Surrogate-model predictions

ML-HSE06 run on α-quartz SiO2 in P3221, nearest-neighbor pair of a Li interstitial and Ge at a Si site (remark: shallow levels aren't counted) finished: transition level for +1/-1 relative to the VBM = 5.45 eV
ML-HSE06 run on monoclinic HfO2, N on O's site next to interstitial Na (remark: shallow levels aren't counted) finished: +5/+3 level relative to the VBM = 1.22 eV